These calculated values have been blurred a little, so none is exact

{"compound": "monoclinic HfO₂", "system": "O-site C next to Hf-site Nb (C_O–Nb_Hf)", "method": "approximate hybrid DFT (HSE06)", "(2+/3+) level relative to the valence band maximum [eV]": 2.72}